# Predictions of a model fitted to DFT for real and hypothetical materials (not first-principles results)

* (001) Ga2 Ge1 O5 surface (space group P-1, triclinic): ML-r2SCAN+U estimated gap at face 3.0 eV
* (311) B1 In1 O4 surface (space group Cmmm, orthorhombic): ML-r2SCAN+U estimated gap at face 2.0 eV